Rough figures, taken from calculations and perturbed at random

{"compound": "HfO2", "space_group": "Pca21", "system": "Mg on Hf's site next to a vacancy of O", "method": "approximate HSE06", "binding energy (positive = bound) for Fermi energy at the conduction band edge [eV]": -0.57}
{"compound": "tetragonal rutile tin dioxide", "system": "gallium–gallium complex (GaSn–GaSn)", "method": "approximate HSE06", "binding energy (positive = bound) for neutral pair from neutral constituents [eV]": 0.22}
{"compound": "rutile titanium dioxide", "space_group": "P42/mnm, #136", "system": "hydrogen–aluminum complex (H_i–Al_Ti)", "method": "approximate HSE06", "remark": "sensitive to the host's soft mode", "binding energy (positive = bound) for Al_Ti⁻¹ + H_i⁺¹ ⇌ (Al_Ti-H_i)⁰ [eV]": 0.22}
{"compound": "diamond cubic silicon", "space_group": "Fd-3m, #227", "system": "lithium–platinum complex (Li_i–Pt_Si)", "method": "approximate HSE06", "binding energy (positive = bound) for neutral pair from neutral constituents [eV]": 1.58}
{"compound": "HfZrO4 (HZO)", "space_group": "Pc, #7", "system": "vacancy–carbon complex (VO–CO), alloy in an ordered configuration", "method": "approximate HSE06", "binding energy (positive = bound) for C_O⁻² + Va_O⁻² ⇌ (C_O-Va_O)⁻⁴ [eV]": -0.6}
{"compound": "rhombohedral LaAlO3", "space_group": "R-3c", "system": "Hf on Al's site next to N on O's site", "method": "approximate HSE06", "binding energy (positive = bound) for Fermi energy at mid-gap [eV]": 0.69}
{"compound": "alpha-quartz silica", "system": "hydrogen–vacancy complex (H_i–Va_Si)", "method": "approximate HSE06", "binding energy (positive = bound) for Va_Si⁰ + H_i⁺¹ ⇌ (Va_Si-H_i)⁺¹ [eV]": 1.95}
{"compound": "hexagonal La2O3", "space_group": "P-3m1", "system": "Al on La's site next to a vacancy of O", "method": "approximate HSE06", "binding energy (positive = bound) for neutral pair from neutral constituents [eV]": -0.4}
{"compound": "wurtzite gallium nitride", "space_group": "P63mc, #186", "system": "manganese–boron complex (MnGa–BGa)", "method": "approximate HSE06", "binding energy (positive = bound) for neutral pair from neutral constituents [eV]": 0.48}
{"compound": "diamond-cubic Ge", "space_group": "Fd-3m", "system": "Bi on Ge's site next to a vacancy of Ge", "method": "approximate HSE06", "binding energy (positive = bound) for neutral pair from neutral constituents [eV]": 1.7}
{"compound": "CuAu-I ordered As2GaIn", "space_group": "P-4m2, #115", "system": "beryllium–beryllium complex (BeGa–BeGa), alloy in an ordered configuration", "method": "approximate HSE06", "remark": "Be_Ga–Be_Ga(-2) can rearrange into a lower defect", "binding energy (positive = bound) for neutral pair from neutral constituents [eV]": -0.12}
{"compound": "2H-molybdenum disulfide", "system": "rhenium–carbon complex (ReMo–CS)", "method": "approximate HSE06", "remark": "the donor level of Re_Mo is probably too deep", "binding energy (positive = bound) for C_S⁰ + Re_Mo⁺¹ ⇌ (C_S-Re_Mo)⁺¹ [eV]": 0.41}
{"compound": "4H-silicon carbide", "system": "phosphorus–magnesium complex (PC–MgSi)", "method": "approximate HSE06", "binding energy (positive = bound) for Mg_Si⁻¹ + P_C⁺¹ ⇌ (Mg_Si-P_C)⁰ [eV]": 0.19}
{"compound": "Si2N2O (disilicon dinitride oxide)", "space_group": "Cmc21, #36", "system": "vacancy–carbon complex (VN–CN)", "method": "approximate HSE06", "remark": "C_N–v_N can rearrange into a lower defect; v_N(+3) can rearrange into a lower defect; v_N can rearrange into a lower defect", "binding energy (positive = bound) for C_N⁰ + Va_N⁺³ ⇌ (C_N-Va_N)⁺³ [eV]": 0.17}
{"compound": "baddeleyite (zirconia)", "system": "niobium–lanthanum complex (NbZr–LaZr)", "method": "approximate HSE06", "binding energy (positive = bound) for La_Zr⁻¹ + Nb_Zr⁻¹ ⇌ (La_Zr-Nb_Zr)⁻² [eV]": -0.58}
{"compound": "cubic Sc2O3", "space_group": "Ia-3", "system": "Si on Sc's site next to interstitial H", "method": "approximate HSE06", "binding energy (positive = bound) for Fermi energy at the conduction band edge [eV]": -0.64}
{"compound": "InGaZnO4", "space_group": "P2/m", "system": "Ga on Zn's site next to Si on Ga's site, an ordered alloy", "method": "approximate HSE06", "binding energy (positive = bound) for Ga_Zn⁺¹ + Si_Ga⁺¹ ⇌ (Ga_Zn-Si_Ga)⁺² [eV]": -0.13}
{"compound": "zinc-blende gallium arsenide", "system": "selenium–oxygen complex (SeAs–OAs)", "method": "approximate HSE06", "binding energy (positive = bound) for O_As⁺¹ + Se_As⁺¹ ⇌ (O_As-Se_As)⁺² [eV]": 0}
{"compound": "2H-tungsten diselenide", "system": "hydrogen–niobium complex (H_i–Nb_W)", "method": "approximate HSE06", "binding energy (positive = bound) for Fermi energy at the valence band edge [eV]": 0.74}
{"compound": "zinc-blende boron nitride", "system": "vacancy–sulfur complex (VN–SN)", "method": "approximate HSE06", "remark": "S_N–v_N(-2) can rearrange into a lower defect; S_N–v_N(-2) has rearranged away from the named sites; S_N–v_N can rearrange into a lower defect; v_N can rearrange into a lower defect", "binding energy (positive = bound) for S_N⁺¹ + Va_N⁻¹ + 2 e⁻ ⇌ (S_N-Va_N)⁻² [eV]": 3.78}
{"compound": "zinc-blende GeSi", "system": "vacancy–tin complex (VGe–SnGe), alloy in an ordered configuration", "method": "approximate HSE06", "remark": "Sn_Ge–v_Ge(-1) can rearrange into a lower defect; Sn_Ge(0) can rearrange into a lower defect; v_Ge(-1) can rearrange into a lower defect", "binding energy (positive = bound) for Fermi energy at mid-gap [eV]": 0.63}
{"compound": "bixbyite In2O3", "space_group": "Ia-3", "system": "Hf on In's site next to Si on In's site", "method": "approximate HSE06", "binding energy (positive = bound) for neutral pair from neutral constituents [eV]": 0.03}
{"compound": "wurtzite aluminum nitride", "space_group": "P63mc, #186", "system": "hydrogen–calcium complex (H_i–Ca_Al)", "method": "approximate HSE06", "binding energy (positive = bound) for neutral pair from neutral constituents [eV]": 4.27}
{"compound": "MgO (magnesium oxide)", "space_group": "Fm-3m, #225", "system": "gallium–gallium complex (GaMg–GaMg)", "method": "approximate HSE06", "binding energy (positive = bound) for Fermi energy at the valence band edge [eV]": -0.45}